Predictions of a model fitted to DFT for real and hypothetical materials.

formula & space group & functional & hole density of states mass [m_e] \\
\hline
triclinic C$_{15}$H$_{13}$Ta$_{3}$O$_{5}$ & P$\bar{1}$, triclinic & ML-r²SCAN+rVV10 & 8.4 \\
orthorhombic Bi$_{2}$Ni$_{3}$P$_{6}$Se$_{20}$O & Pnn2, orthorhombic & ML-r²SCAN+U & 3.33 \\
TmMoO4Cl & C2/m & ML-DFT (r2SCAN) & 5.3 \\
triclinic HfSi$_{14}$GePt$_{2}$O$_{36}$ & P1, triclinic & ML-DFT (r2SCAN) & 11.5 \\
rhombohedral SiHg$_{6}$GeSe$_{4}$Cl$_{12}$ & R$\bar{3}$, rhombohedral & ML-r²SCAN+rVV10 & 7.5 \\
Ba8Bi5F & I-4 & ML-r²SCAN+rVV10 & 1.26 \\
triclinic C$_{20}$F$_{36}$N$_{4}$O$_{4}$P$_{2}$S$_{4}$ & P$\bar{1}$, triclinic & ML-r²SCAN+rVV10 & 10.0 \\
Br8H8MnO8Pb7 & R-3m & ML-r²SCAN+rVV10 & 4.2 \\
tetragonal Cd$_{3}$Ca$_{2}$Se$_{5}$ & I$\bar{4}$m2, tetragonal & ML-r²SCAN+rVV10 & 2.62 \\
trigonal Zr$_{2}$MnCa$_{3}$O$_{9}$ & P$\bar{3}$m1, trigonal & ML-r²SCAN+U & 5.0 \\
TlPbYCl6 & P-31c & ML-r²SCAN+rVV10 & 1.66 \\
LiCd2AlS4 & P21 & ML-r²SCAN+rVV10 & 2.35 \\
rhombohedral Fr$_{3}$B$_{12}$H$_{12}$Br & R$\bar{3}$m, rhombohedral & ML-DFT (r2SCAN) & 7.5 \\
Na2SrSiS4 & I-42m & ML-r²SCAN+rVV10 & 1.69 \\
orthorhombic Zn$_{4}$Al$_{6}$Ca$_{2}$O$_{15}$ & Pmmn, orthorhombic & ML-r²SCAN+U & 5.0 \\
H3Hg2Cl2F5 & I4/mmm & ML-DFT (r2SCAN) & 9.4 \\
triclinic Sr$_{2}$HgAg$_{2}$Se$_{4}$ & P1, triclinic & ML-r²SCAN+rVV10 & 1.14 \\
monoclinic PdCu$_{2}$Mn$_{2}$O$_{8}$ & Pm, monoclinic & ML-r²SCAN+U & 4.4 \\
monoclinic ZrNaRbO$_{3}$ & C2/c, monoclinic & ML-DFT (r2SCAN) & 6.4 \\
triclinic C$_{22}$H$_{16}$N$_{2}$O & P1, triclinic & ML-r²SCAN+rVV10 & 9.0 \\
S2O & Pm & ML-r²SCAN+rVV10 & 2.53 \\
Au1 Br4 Cs1 & P21/c & ML-r²SCAN+rVV10 & 6.2 \\
RaFeBr4 & I-4 & ML-r²SCAN+U+rVV10 & 10.9 \\
triclinic C$_{18}$H$_{13}$N$_{5}$ & P$\bar{1}$, triclinic & ML-r²SCAN+rVV10 & 7.1 \\
monoclinic SnTe$_{2}$P$_{2}$O$_{8}$ & C2/c, monoclinic & ML-r²SCAN+U & 4.0 \\
monoclinic In$_{2}$Ag$_{2}$SeS$_{3}$ & C2, monoclinic & ML-DFT (r2SCAN) & 0.99 \\
tetragonal ZnMg$_{30}$BaO$_{32}$ & P4/mmm, tetragonal & ML-DFT (r2SCAN) & 5.0 \\
monoclinic CrAsF$_{5}$ & C2/c, monoclinic & ML-r²SCAN+U & 16.9 \\
triclinic OH$_{5}$PbSBr$_{3}$ & P1, triclinic & ML-r²SCAN+rVV10 & 0.94 \\
cubic Hf$_{3}$Ca$_{5}$SeO$_{14}$ & I$\bar{4}$3m, cubic & ML-DFT (r2SCAN) & 7.8 \\
orthorhombic SnSr$_{2}$S$_{4}$ & Ama2, orthorhombic & ML-r²SCAN+rVV10 & 2.33 \\
monoclinic RhBiF$_{6}$ & C2/m, monoclinic & ML-r²SCAN+rVV10 & 7.8 \\